Surrogate-model predictions for materials that may not exist (not calculations)

Calculations on Ir<sub>Sn</sub> in SnGeO<sub>4</sub> (I4<sub>1</sub>md) with ML-r²SCAN with HSE06 band edges (remark: further charges may be stable) yield a (1+/0) charge transition level above the VBM of 1.65 eV.

Calculations on Ga on Mg's site in Ba2Mg(BO3)2 (R-3m) with ML-r²SCAN with HSE06 band edges (remark: further charges may be stable) yield a (1+/0) charge transition level above the VBM of 4.58 eV.

With ML-DFT (r2SCAN), we obtain for CsY7S8 (P-3m1) a Drude plasma energy ħΩ_p of 3.75 eV.

With ML-hybrid DFT (HSE06), we obtain for Cu<sub>2</sub>Si<sub>2</sub>O<sub>5</sub> (Cm) a predicted E<sub>g</sub> of 3.33 eV.